ML-r2SCAN shifted to the HSE06 gap predicts that Ba₂(HF)₂(AsF₆)(HF₂)₂F [P4₃22, #95] has a long-wavelength refractive index of 1.414.
ML-r2SCAN+rVV10 shifted to the HSE06 gap gives C₁₈H₂₀N₄NiO₆ [P1̄, #2] a long-wavelength refractive index of 1.73.
ML-r2SCAN shifted to the HSE06 gap + spin-orbit coupling predicts that YB₃O₆ (yttrium metaborate) [P2₁/c, #14] has a long-wavelength refractive index of 1.75.
ML-r2SCAN+rVV10 shifted to the HSE06 gap predicts that C₆H₁₀N₆O₄ [P1̄, #2] has a long-wavelength refractive index of 1.72.